Surrogate-model predictions

Formula  Method  Remark  Result
trigonal Ti6O(10-10)/B2 SmRh(100) interface  surrogate r2SCAN+rVV10  -  work of interfacial separation 4.9 J/m^2
R-3m Ge4As2Te7(0001) on P-3m1 ZrS2(0001)  surrogate r2SCAN+rVV10  -  work of interfacial separation 0.3 J/m^2
Pnnm CrB4(101) on Fm-3m RaF2(111)  surrogate r2SCAN+rVV10  this method failed a lab check: work of separation  work of interfacial separation 1.3 J/m^2
P-3m1 NiTe2(0001) on F-43m YPtSb(100)  surrogate r2SCAN+rVV10  this method failed a lab check: work of separation  work of interfacial separation 1.1 J/m^2
Co(0001) on HfO2(101) (tetragonal zirconia structure)  surrogate r2SCAN+rVV10  this method failed a lab check: a work of adhesion's change between two substrates  work of separation (WoS) 1.4 J/m^2
rock-salt NbN(100)/wurtzite CuI(11-20) interface  surrogate r2SCAN+rVV10  this method failed a lab check: work of separation  work of interfacial separation 0.8 J/m^2
cubic YH2(111)/cubic ScPtSb(110) interface  surrogate r2SCAN+rVV10  this method failed a lab check: work of separation  work of interfacial separation 1.7 J/m^2
monoclinic NbSe3(001)/cubic HfC(100) interface  surrogate r2SCAN+rVV10  -  work of interfacial separation 0.8 J/m^2
tetragonal FePd(101)/zircon-type CaCrO4(100) interface  surrogate r2SCAN+rVV10  this method failed a lab check: work of separation  work of interfacial separation 1.1 J/m^2
film of K(110) on KBr(110)  surrogate r2SCAN+rVV10  this method failed a lab check: a work of adhesion's change between two substrates  work of separation (WoS) 0.3 J/m^2
tetragonal Nb4N5(001)/orthorhombic PdF4(100) interface  surrogate r2SCAN+rVV10  this method failed a lab check: work of separation  work of interfacial separation 4.9 J/m^2
cubic ZrRu(110)/tetragonal Ba2ZrO4(001) interface  surrogate r2SCAN+rVV10  this method failed a lab check: work of separation  work of interfacial separation 1.2 J/m^2
tetragonal Sn(110)/rhombohedral Sr2NBr(10-14) interface  surrogate r2SCAN+rVV10  this method failed a lab check: work of separation  work of interfacial separation 0.9 J/m^2
hexagonal LaZn5(0001)/rhombohedral Pt3Te4(0001) interface  surrogate r2SCAN+rVV10  -  work of interfacial separation 1.1 J/m^2
L12 VRh3(100)/chalcopyrite CaGeN2(001) interface  surrogate r2SCAN+rVV10  this method failed a lab check: work of separation  work of interfacial separation 3.3 J/m^2
Mn5Si3-type Ti5Si3(0001)/body-centered cubic Nb(111) interface  surrogate r2SCAN+rVV10  -  work of interfacial separation 4.1 J/m^2
Pmmn Cu3Ge(001) on R-3m Ti5Al2C3(0001)  surrogate r2SCAN+rVV10  -  work of interfacial separation 4 J/m^2
B32 LiGa(111)/hexagonal BN(0001) interface  surrogate r2SCAN+rVV10  this method failed a lab check: work of separation  work of interfacial separation 0.3 J/m^2
C2/c Pd5B2(100) on Fd-3m YPt2(110)  surrogate r2SCAN+rVV10  -  work of interfacial separation 3.1 J/m^2
Fm-3m Rh(100) on P-31m SrSb2O6(10-12)  surrogate r2SCAN+rVV10  this method failed a lab check: work of separation  work of interfacial separation 1.8 J/m^2
P4/mmm PdHg(110) on P-3m1 CaZn2As2(10-11)  surrogate r2SCAN+rVV10  this method failed a lab check: work of separation  work of interfacial separation 1 J/m^2
Sn(100) on In2O3(01−12) (corundum structure)  surrogate r2SCAN+rVV10  this method failed a lab check: a work of adhesion's change between two substrates  work of separation (WoS) 1.2 J/m^2
cubic ZrRu(110)/tetragonal YSi2(103) interface  surrogate r2SCAN+rVV10  -  work of interfacial separation 3.1 J/m^2
orthorhombic PtGe2(110)/trigonal Ag2F(10-10) interface  surrogate r2SCAN+rVV10  -  work of interfacial separation 1.6 J/m^2
P4/mmm MnPd(101) on Fd-3m LaPt2(110)  surrogate r2SCAN+rVV10  -  work of interfacial separation 3.2 J/m^2
Pm-3m ZrRh3(111) on F-43m Li2AgSb(100)  surrogate r2SCAN+rVV10  this method failed a lab check: work of separation  work of interfacial separation 2.2 J/m^2
CrSi2-type NbGe2(0001)/hexagonal TiB2(10-12) interface  surrogate r2SCAN+rVV10  -  work of interfacial separation 3.4 J/m^2
tetragonal NbP(101)/hexagonal BN(0001) interface  surrogate r2SCAN+rVV10  this method failed a lab check: work of separation  work of interfacial separation 0.3 J/m^2
orthorhombic K2Se3(100)/post-perovskite CaPtO3(110) interface  surrogate r2SCAN+rVV10  -  work of interfacial separation 1.2 J/m^2
Cmcm VB(010) on Cmcm ScGe2(010)  surrogate r2SCAN+rVV10  -  work of interfacial separation 4.1 J/m^2
orthorhombic Sr2PdO3(001)/cubic ThO2(110) interface  surrogate r2SCAN+rVV10  -  work of interfacial separation 1.5 J/m^2
body-centered cubic Ta(111)/orthorhombic perovskite SrNbO3(010) interface  surrogate r2SCAN+rVV10  -  work of interfacial separation 3.4 J/m^2